Surrogate-model predictions

ML-predicted r²SCAN+rVV10 run on film of Mg (0001) on Ar (111) (remark: this method failed a lab check: work of separation) finished: work of separation (WoS) = 0.14 J m-2